Formula; Space group; Theory; Average electron effective mass [m₀]
tetragonal Cr₂Ba₂NaF₁₁; I4/mmm; ML-r²SCAN+U; 5.2
orthorhombic AgLaBaS₃; Pnma; ML-r²SCAN+rVV10; 0.91
rhombohedral ScNi₈B₁₅O₃₂; R3m; ML-r²SCAN+U; 22.7
RbCrO3F; P1; ML-r²SCAN; 10.5
MgHg2CdTe4; I-42m; ML-r²SCAN+rVV10; 0.075
tetragonal Zn₂Ga₄Te₁₂Pd₃; I4/m; ML-r²SCAN; 0.55
Fr2YCuCl6; Fm-3m; ML-r²SCAN+rVV10; 0.98
K3RbIBr3O8; P63; ML-r²SCAN; 1.35
triclinic TcIn₁₄ZnO₂₄; P1̄; ML-r²SCAN; 0.246
HfMnBi5Sb9S24; C2/m; ML-r²SCAN+rVV10; 0.42
orthorhombic RuCoSr₄O₈; Cmmm; ML-r²SCAN; 6.6
orthorhombic GaMn₇Ca₃BrCl₂₂; Pnma; ML-r²SCAN+U+rVV10; 2.9
orthorhombic Mg₂CaTe₃; Pnnm; ML-r²SCAN+rVV10; 0.43
triclinic UNaTlBr₆; P1̄; ML-r²SCAN+U; 20.9
monoclinic VZr₂Ba₃O₉; C2/m; ML-r²SCAN+U; 1.30
monoclinic K₂CsB₂H₃S₆; C2; ML-r²SCAN; 1.20